Estimates, from a fitted model

For each compound: ML-estimated bulk modulus B [GPa]; ML-estimated Debye temperature Θ_D [K]; ML-estimated shear modulus [gigapascals]; ML-estimated elastic modulus E [gigapascals]; ML-estimated mean atomic volume [Å³ per atom]
Rb3Gd3LaAsSe10 is 31 180 16 41.3 30
RuReCoCu is 260 390 110 299 12.8
Fe0.95Au0.05Cl2 is 26 210 13 34.1 22
La2SeF4 is 80 320 41 106 16.9
SnGaTi$_{2}$Tb is 90 310 48 126 20
Ba2CrReO6 is 160 420 80 202 13.0
Sb0.5As1.5 (R3m) is 47 240 27 69 24
EuRb$_{2}$Cs$_{5}$F$_{10}$ is 25 180 11 29.3 25
Ba$_{0.56}$Sr$_{0.44}$Co$_{2}$Al$_{9}$ (P6/mmm) is 80 470 60 143 17.9
CrMn$_{2}$ is 140 460 90 211 12.2
Dy$_{7}$Cr$_{3}$ is 50 190 23 59 26
Mg$_{0.09}$Fe$_{0.91}$O is 160 480 55 148 10.2
MgPb$_{2}$Ge$_{2}$O$_{7}$ is 71 300 30 79 14.9
BiSc$_{2}$SbTeS$_{5}$ is 43 240 23 58 24
CoH is 200 610 100 250 6.5
NaTbP$_{2}$H$_{2}$CS$_{7}$ is 26 250 14 34.9 20
Co$_{2}$Ba is 55 170 16 42.9 21
NdNaO$_{2}$ is 90 400 49 124 15.2
Sr$_{3}$Na$_{4}$Si$_{2}$As$_{6}$ is 38 260 22 54 26
IrNd$_{2}$AgO$_{6}$ is 150 320 42 116 13.3
Nb$_{0.27}$B$_{2}$Mo$_{0.73}$ is 280 730 190 475 8.7
Co$_{3}$O is 170 400 61 166 10.5
AlH$_{2}$O$_{6}$PSr is 80 560 55 136 10.0
TlHO is 16 140 7.7 20.1 16.5
NaAl$_{0.97}$Ga$_{0.03}$Ge is 38 280 21 51 22
Cd$_{2}$Ge is 59 230 26 66 23
Sb$_{6}$C$_{5}$ is 39 220 24 58 19.4
Nb$_{4}$CdS$_{8}$ is 77 290 38 95 20
PtTbSb is 110 250 52 134 23
FeGeS$_{3}$ is 39 280 24 60 19.5
Pd$_{5}$Si$_{3}$ is 170 300 52 146 14.1
SiS$_{3}$ is 13 240 9 22.5 24